Estimates for ideal, clean interfaces

film of tetragonal ZrH₂(101) on cubic Cs₂PtCl₆(110) | estimated r2SCAN+rVV10 (remark: this method failed a lab check: work of separation) | ideal work of separation (W_sep): 0.98 J/m^2
film of cubic Mo₃Ga(110) on CsCl-type PrCd(111) | estimated r2SCAN+rVV10 | ideal work of separation (W_sep): 3.16 J/m^2
film of bcc W(100) on α-Pa(101) | estimated r2SCAN+rVV10 | ideal work of separation (W_sep): 5.6 J/m^2
film of tetragonal Nb₄N₅(100) on SnSe(100) (Pnma) | estimated r2SCAN+rVV10 (remark: this method failed a lab check: work of separation) | ideal work of separation (W_sep): 0.89 J/m^2
R-3m NaInSe2(10-14) on R-3m KTbS2(10-14) | estimated r2SCAN+rVV10 | ideal work of separation (W_sep): 0.83 J/m^2
film of cubic Ni₃Ge(100) on cubic ZrRu(100) | estimated r2SCAN+rVV10 | ideal work of separation (W_sep): 4.86 J/m^2
Pnnm FeP2(010) on R-3c Al2O3(01-12) | estimated r2SCAN+rVV10 | ideal work of separation (W_sep): 0.88 J/m^2
film of L12 Ni₃Si(111) on hexagonal LaZn₅(0001) | estimated r2SCAN+rVV10 | ideal work of separation (W_sep): 3.15 J/m^2
film of hexagonal CaTa₄O₁₁(11-20) on hexagonal K₃Bi(10-10) | estimated r2SCAN+rVV10 | ideal work of separation (W_sep): 1.25 J/m^2
film of cubic RhSi(110) on orthorhombic Nb₅B₆(010) | estimated r2SCAN+rVV10 | ideal work of separation (W_sep): 4.26 J/m^2
Fm-3m Rh(111) on Fm-3m ThGe(100) | estimated r2SCAN+rVV10 | ideal work of separation (W_sep): 3.77 J/m^2
film of hexagonal ScB₂(11-20) on TiO₂(110) (P4₂/mnm) | estimated r2SCAN+rVV10 (remark: this method failed a lab check: work of separation) | ideal work of separation (W_sep): 1.99 J/m^2
film of cubic SiC₂N₄(100) on cubic Ge(100) | estimated r2SCAN+rVV10 | ideal work of separation (W_sep): 1.39 J/m^2
film of tetragonal Ta₃B₂(110) on orthorhombic CaBr₂(110) | estimated r2SCAN+rVV10 (remark: this method failed a lab check: work of separation) | ideal work of separation (W_sep): 0.64 J/m^2
film of rock-salt ErAs(100) on B2 TiRe(110) | estimated r2SCAN+rVV10 | ideal work of separation (W_sep): 2.72 J/m^2
film of L12 NbIr₃(100) on rhombohedral Pd₂₀Te₇(11-20) | estimated r2SCAN+rVV10 | ideal work of separation (W_sep): 4.09 J/m^2
ZrSi(210)–Cd(0001) interface | estimated r2SCAN+rVV10 (remark: this method has passed no lab check, and failed one on pairs that react) | separation work: 1.54 J/m^2
Im-3m Ta(111) on P-4m2 AlInAs2(100) [zincblende (110)] | estimated r2SCAN+rVV10 (remark: this method failed a lab check: work of separation) | ideal work of separation (W_sep): 3.02 J/m^2
Pm-3m MgAg(110) on Fd-3m Si(111) | estimated r2SCAN+rVV10 (remark: this method failed a lab check: work of separation) | ideal work of separation (W_sep): 2.39 J/m^2
film of tetragonal CuGaS₂(110) on tetragonal InGaSb₂(112) [zincblende (110)] | estimated r2SCAN+rVV10 | ideal work of separation (W_sep): 0.4 J/m^2
film of hexagonal LaGa₂(10-11) on hexagonal NbN(10-10) | estimated r2SCAN+rVV10 | ideal work of separation (W_sep): 2.06 J/m^2
film of cubic SnTe(110) on rhombohedral LaAlO₃(11-20) | estimated r2SCAN+rVV10 | ideal work of separation (W_sep): 0.63 J/m^2
film of β′-NbRu(101) on hexagonal Ti₅Si₃(10-11) | estimated r2SCAN+rVV10 | ideal work of separation (W_sep): 4.27 J/m^2
film of body-centered tetragonal In(110) on zinc-blende ZnTe(110) | estimated r2SCAN+rVV10 (remark: this method failed a lab check: work of separation) | ideal work of separation (W_sep): 0.48 J/m^2
film of hexagonal NiSb(10-11) on hexagonal TaSi₂(10-10) | estimated r2SCAN+rVV10 | ideal work of separation (W_sep): 3.16 J/m^2
Pm-3m HfIr3(111) on I4/mmm NbPd3(001) | estimated r2SCAN+rVV10 | ideal work of separation (W_sep): 5.48 J/m^2
TiAl(101) on CoSi(110) (FeSi structure) | estimated r2SCAN+rVV10 (remark: this method has passed no lab check, and failed one on pairs that react) | separation work: 3.23 J/m^2
P4/mmm TiAl(101) on P-3m1 PtTe2(0001) | estimated r2SCAN+rVV10 | ideal work of separation (W_sep): 1.41 J/m^2
R-3 ZnPtF6(01-12) on R3m MoS2(0001) | estimated r2SCAN+rVV10 | ideal work of separation (W_sep): 0.22 J/m^2
film of trigonal Hf₂N₂S(0001) on orthorhombic MgTe₂O₅(010) | estimated r2SCAN+rVV10 | ideal work of separation (W_sep): 1.34 J/m^2
film of cubic Yb(111) on tetragonal TaP(103) | estimated r2SCAN+rVV10 | ideal work of separation (W_sep): 2.35 J/m^2
film of monoclinic NbSb₂(20-1) on hexagonal LiPd(10-10) | estimated r2SCAN+rVV10 | ideal work of separation (W_sep): 2.31 J/m^2